Approximate values: calculated results with some random noise added.

For the binding energy (positive if they attract) (N_Se(0) + Nb_W(-1) → N_Se–Nb_W(-1)) of the Nb–N complex (Nb_W–N_Se) in 2H-WSe₂, approximate r2SCAN meta-GGA yields about -0.10 eV.
If you need the transition level above valence band (+1/0) for Al on Zr's site next to a vacancy of O in monoclinic ZrO2 (P21/c), approximate PBE0 gives 4.42 eV.
For the unrelaxed work of separation of crystalline Nb on amorphous HfO2 with 4.5 O/nm² between them (remark: a learned potential made the glass), approximate r2SCAN meta-GGA yields about 2.9 J/m².
For N on Te's site next to a vacancy of Te in ZnTe (F-43m) (remark: N_Te–v_Te can rearrange into a lower defect; v_Te can rearrange into a lower defect), the binding energy (positive if they attract) (Fermi level at mid-gap) at the approximate HSE06 hybrid DFT level of theory is 0.6 eV.
Result for the Sr₃SiO₅(101)/SrSe(100) interface, approximate r²SCAN+rVV10 with HSE06 band edges level, valence offset (film less substrate): -1.18 eV.
For the metastable transition level above valence band (+1/0) of the Ge–Al complex (Ge_Y–Al_Y) in cubic Y₂O₃ (Ia3̄, no. 206), approximate r2SCAN meta-GGA yields about 3.85 eV.
Question: For F on O's site next to N on O's site in monoclinic ZrO2 (P21/c), what is the binding energy (positive if they attract) (F_O(+1) + N_O(-1) → F_O–N_O(0)) in approximate HSE06 hybrid DFT? Answer: about 0.12 eV.
Using approximate HSE06 hybrid DFT, we find that the binding energy (positive if they attract) (between neutral defects) for In on Hf's site next to Lu on Hf's site in monoclinic HfO2 (P21/c) (remark: the host may rearrange around In_Hf–Lu_Hf(0)) is 1.43 eV.
Result for the Y–C complex (Y_Zr–C_O) in monoclinic ZrO₂, approximate PBE0 level, transition level above valence band (-1/-3): about 3.92 eV.
Estimated segregation energy (from the interior of Si) for P substituting for Ge or Si at the Ge/Si(111) heterointerface (1.95×10¹⁴/cm²) (approximate HSE06 hybrid DFT): about 0.04 eV.
